Estimated by a model fitted to DFT

According to estimated HSE06, a vacancy left by a missing Si atom immediately neighbouring substitutional Li on the Si site in β-Si3N4 has a binding energy for Li_Si(-1) + v_Si(-2) → Li_Si–v_Si(-3) of 0.49 eV.

According to estimated HSE06, a complex of Ga at an Al site and a Sc atom occupying an Al site in alpha-Al2O3 has a E_B (neutral) of 0.04 eV.

According to ML-predicted HSE06, the O interstitial in the first coordination shell of an interstitial H atom in wurtzite GaN (P63mc) has a binding energy (positive if they attract) (H_i(+1) + O_i(-2) → H_i–O_i(-1)) of 2.1 eV.

According to ML-HSE06, the K_Ga-Ga_i pair in β-Ga2O3 (C2/m) has a binding energy (Fermi level at the conduction band's bottom) of 1.82 eV.

At the ML-predicted HSE06 level, the Mn_C-Ni_i complex in 4H-SiC (P63mc) shows a neutral-state association energy of 0.98 eV.

According to ML-estimated HSE06, a K_i interstitial paired with an extra, interstitial N atom in zinc-blende GaAs (F-43m) has a binding energy of the complex formed via K_i(+1) + N_i(-1) → K_i–N_i(0) of 0.79 eV.

At the estimated HSE06 level, a nearest-neighbor pair of an extra, interstitial Cu atom and Cu substituting for Hf in monoclinic HfO2 (P21/c) shows a binding energy (positive if they attract) (Cu_Hf(-2) + Cu_i(+2) → Cu_Hf–Cu_i(0)) of 2.28 eV.

At the ML-HSE06 level, one C atom in place of a host Si atom and an extra Mn atom between lattice sites side by side in Si-I shows a binding energy (attraction positive) for C_Si(0) + Mn_i(0) → C_Si–Mn_i(0) of 0.19 eV.

At the surrogate HSE06 level, the P_O-Si_In pair in bixbyite In2O3 shows a complex binding energy, P_O(+5) + Si_In(+1) → P_O–Si_In(+6) of 0.28 eV.

At the ML-estimated HSE06 level, the K_Ti-La_Ti complex in anatase TiO2 shows a binding energy with the Fermi level at the conduction band's bottom of -0.03 eV.

According to surrogate HSE06, Zr occupying one Mg site immediately neighbouring Ti on the Mg sublattice in MgO (Fm-3m) has a binding energy of the complex formed via Ti_Mg(0) + Zr_Mg(0) → Ti_Mg–Zr_Mg(0) of 0.49 eV.

According to ML-estimated HSE06, a complex of B replacing a Si atom and In on the Si site in SiGe, ordered as zinc blende (the real alloy is random) has a pair binding energy at total charge -2 of -0.18 eV.

At the ML-HSE06 level, Ca on B's site next to Si on B's site in c-BN shows a binding energy (positive if they attract) (Fermi level at the valence band's top) of -0.15 eV.

According to estimated HSE06, the nearest-neighbour pair of the O_i defect and the O interstitial in Ge-I has a reaction energy gain for O_i(0) + O_i(0) → O_i–O_i(0) of 0.6 eV.

At the ML-estimated HSE06 level, an iodine atom occupying a fluorine site next to a P_Ca substitution in fluorite CaF2 shows a reaction energy gain for I_F(0) + P_Ca(+3) → I_F–P_Ca(+3) of 2.11 eV.

At the ML-estimated HSE06 level, the Cu_Hf-C_i complex in HfZrO4 (Pc) (an ordered alloy) shows a binding energy of the complex formed via Cu_Hf(-3) + C_i(-2) → Cu_Hf–C_i(-5) of -0.14 eV.